Approximate values from a learned model for known or invented materials (not calculations)

compound  symmetry  theory  ħω_p [eV]
BaMnAgP  P4/nmm, No. 129  ML-r2SCAN  2.13
HfCuSn  P6_3mc, No. 186  ML-r2SCAN  3.34
Ta4Nb3Pt  P4/mmm, No. 123  ML-r2SCAN  5.51
SrAu6Ge  R-3m, No. 166  ML-r2SCAN  4.65